Neural-network predictions for real and hypothetical materials.

ThNI (P4/nmm), Ca on N's site by ML-r2SCAN+rVV10 with HSE06 band edges (remark: further charges may be stable) => donor ionization energy (+1/0) 0.8 eV
monoclinic LiSnN (P2_1/c, no. 14), antisite Li on the Sn sublattice by ML-HSE06 (remark: further charges may be stable) => donor ionization energy (+1/0) 1.4 eV
BaMg5Sb4 (P-3m1), Sb vacancy by ML-HSE06 (remark: further charges may be stable) => donor ionization energy (+1/0) 0.0 eV
monoclinic AuAsO4 (C2/c, no. 15), Se substituting for As by ML-HSE06 (remark: further charges may be stable) => donor ionization energy (+1/0) 1.6 eV
monoclinic CuGaTeS (Cc, no. 9), vanadium substituting for Cu by ML-r2SCAN with HSE06 band edges (remark: further charges may be stable) => donor ionization energy (+1/0) 0.2 eV
tetragonal MgHfN2 (I4_1/amd, no. 141), Al substituting for Mg by ML-r2SCAN with HSE06 band edges (remark: further charges may be stable) => donor ionization energy (+1/0) 0.0 eV
trigonal TiS2 (P-3m1, no. 164), Nb substituting for Ti by ML-r2SCAN+rVV10 with HSE06 band edges (remark: further charges may be stable) => donor ionization energy (+1/0) 0.1 eV
orthorhombic CaInCrSe4 (Imma, no. 74), Ca self-interstitial by ML-r2SCAN with HSE06 band edges (remark: further charges may be stable) => donor ionization energy (+1/0) 0.2 eV
orthorhombic La2O3 (Pccn, no. 56), Cl substituting for O by ML-r2SCAN with HSE06 band edges (remark: further charges may be stable) => donor ionization energy (+1/0) 0.3 eV
tetragonal PtS (P4_2/m, no. 84), H interstitial defect by ML-HSE06 (remark: further charges may be stable) => donor ionization energy (+1/0) 0.0 eV
ullmannite-type BiIrS, H interstitial defect by ML-r2SCAN with HSE06 band edges (remark: further charges may be stable) => donor ionization energy (+1/0) 0.0 eV
Na2Se (Fm-3m), Cl on Se's site by ML-HSE06 (remark: further charges may be stable) => donor ionization energy (+1/0) 0.1 eV
Mg6SeS5 (C2/m), Ce on Mg's site by ML-r2SCAN with HSE06 band edges (remark: further charges may be stable) => donor ionization energy (+1/0) 0.4 eV
monoclinic LiBeN (P2_1/c, no. 14), Zn substituting for Li by ML-r2SCAN with HSE06 band edges (remark: further charges may be stable) => donor ionization energy (+1/0) 0.5 eV
Be4Te3S (P-4m2), S vacancy by ML-DD-RSH-CAM (remark: further charges may be stable) => donor ionization energy (+1/0) 1.1 eV
orthorhombic Bi2Se2S (Pnma, no. 62), I substituting for Se by ML-HSE06 (remark: further charges may be stable) => donor ionization energy (+1/0) 0.0 eV
cubic Rb2PdCl6 (Fm-3m, no. 225), vacancy on the Pd sublattice by ML-r2SCAN+rVV10 with HSE06 band edges (remark: further charges may be stable) => donor ionization energy (+1/0) 1.4 eV
hexagonal Ba3SbN (P6_3/mmc, no. 194), O substituting for N by ML-r2SCAN+rVV10 with HSE06 band edges (remark: further charges may be stable) => donor ionization energy (+1/0) 0.0 eV
Pb3HfGe2O9 (Pmm2), Bi on Pb's site by ML-HSE06 (remark: further charges may be stable) => donor ionization energy (+1/0) 0.4 eV
orthorhombic NaSiB6 (Cmcm, no. 63), As substituting for B by ML-r2SCAN with HSE06 band edges (remark: further charges may be stable) => donor ionization energy (+1/0) 1.0 eV
orthorhombic BiTaO4 (Pnc2, no. 30), Ta self-interstitial by ML-r2SCAN with HSE06 band edges (remark: further charges may be stable) => donor ionization energy (+1/0) 0.8 eV
triclinic Be6Si3Ge3P4N8 (P-1, no. 2), Cr substituting for Ge by ML-r2SCAN with HSE06 band edges (remark: further charges may be stable) => donor ionization energy (+1/0) 2.6 eV
Sr9Cu2Zn4O14 (C2/m), Cr on Zn's site by ML-DD-RSH-CAM (remark: further charges may be stable) => donor ionization energy (+1/0) 1.5 eV
monoclinic GeSi2O6 (C2/c, no. 15), Ga substituting for Ge by ML-r2SCAN with HSE06 band edges (remark: further charges may be stable) => donor ionization energy (+1/0) 6.0 eV